Output of a DFT surrogate for materials that may not exist.

1. F-43m GaAs(110) on Pnma GeS(100): ML-r²SCAN+rVV10 (remark: this method failed a lab check) work of separation (WoS) 0.3 J/m^2